crystal, space group, method, remark, r2SCAN band gap with spin-orbit coupling [eV]
lithium magnesium nitride (Li5Mg2N3), "R3m, #160", ML-r²SCAN+SOC, -, 2.11
P2W2Se3S4, "P-6m2, #187", ML-r²SCAN+SOC, -, 0.92
ScRbSiS4, "P4/ncc, #130", ML-r²SCAN+SOC, -, 2.42
Nd2S3, P21/m, ML-r²SCAN+SOC, 4f levels left out, 1.31
CsYMo2O8, P212121, ML-r²SCAN+SOC, -, 4.21
Ba2BiAlS5, Cmc21, ML-r²SCAN+SOC, -, 1.89
HfK2IBr5, "I4mm, #107", ML-r²SCAN+SOC, -, 2.73
lead magnesium sulfide (Pb2Mg2S5), "P-1, #2", ML-r²SCAN+SOC, -, 1.16
Ga8SnO12F4, C2/m, ML-r²SCAN+SOC, -, 3.01
MgCa2LiCs2Br9, "R3, #146", ML-r²SCAN+SOC, -, 5.01
NaHoCd2O4, Cmmm, ML-r²SCAN+SOC, 4f levels left out, 1.49
GeH3F, "Cmc2_1, #36", ML-r²SCAN+SOC, -, 5.70
SrBeTeSe, I-42d, ML-r²SCAN+SOC, -, 2.07
LiTi2N3, C2/c, ML-r²SCAN+SOC, -, 0.76
C8H5PaO2, "P-1, #2", ML-r²SCAN+SOC, -, 1.78
cesium cadmium antimonide (Cs4CdSb2), "R-3m, #166", ML-r²SCAN+SOC, -, 1.06
ZnInF5, C2/c, ML-r²SCAN+SOC, -, 4.00
SnSi2O6, Pbca, ML-r²SCAN+SOC, -, 4.17
BaHCl, P4/nmm, ML-r²SCAN+SOC, -, 3.69
Bi2Se2S, "R-3m, #166", ML-r²SCAN+SOC, -, 0.02
LiGe2As3O12, "P-1, #2", ML-r²SCAN+SOC, -, 3.35
Al5LiO2N4, "P2/m, #10", ML-r²SCAN+SOC, -, 4.12
Sr2NF, "R-3m, #166", ML-r²SCAN+SOC, -, 1.83
TbLa2S2OF3, "P-1, #2", ML-r²SCAN+SOC, 4f levels left out, 2.43